Values estimated by a neural network for possibly hypothetical materials (not calculations):

Formula; Symmetry; Theory; Static dielectric constant κ
CdZnTeS; R3m; ML-r2SCAN; 10.0
CoSO3·5H2O; P1; ML-r2SCAN; 5.80
AgLiF4; I4/mcm; ML-r2SCAN; 6.8
Cs3NbIn2Ga8S14; C2; ML-r²SCAN and r²SCAN+rVV10; 12.0
MoScSi62; R3m; ML-r2SCAN; 13.8
Lu2BaO4; Pnma; ML-r2SCAN; 17.5
ZnMgCaF6; P-31c; ML-r2SCAN; 6.41
RhBaKF6; F-43m; ML-r2SCAN; 7.4
mikasaite (Fe2S3O12); -; ML-r²SCAN+U and HSE06; 9.0
MgGaCrO4; Imma; ML-r²SCAN+U and HSE06; 8.9
C3H2N6O2; P212121; ML-r2SCAN; 3.93
ordered Ba0.5Ca0.5HfS3; Pmn21; ML-HSEsol; 41.8
K2ZnCr4O14·2H2O; P-1; ML-r2SCAN; 6.36
V2BeMg3Te2O13; P-1; ML-r2SCAN; 11.5
MnMgBaN2; C2/m; ML-r²SCAN and HSE06; 16.7
Cs3InHgBrCl7; P-1; ML-r²SCAN and r²SCAN+rVV10; 8.1
CoYB2O6; P21/c; ML-r2SCAN; 11.3
NiLaON; Pca21; ML-r2SCAN; 24.9
Ca2CuO7; I4mm; ML-r²SCAN and HSE06; 10.7
VAg7O6; R3; ML-r2SCAN; 14.1
Cd(HSeO3)2·4H2O; C2/c; ML-r²SCAN and r²SCAN+rVV10; 5.76
ordered Mg0.5Cd0.5Te0.25Se0.75; C2; ML-HSEsol; 8.0
AgAcBaTe3; Pnma; ML-r²SCAN and r²SCAN+rVV10; 14.0
IrSc2O6; P42/mnm; ML-PBEsol+U; 30.1